Values estimated by a neural network for known or invented materials (not simulated directly).

- Zn3Ge2Te3Se2 [R3m]: ML-r²SCAN + SOC spin splitting of the conduction band 7.4 meV
- LaAlTeSe2 [P21]: ML-r²SCAN + SOC spin splitting of the conduction band 0.2 meV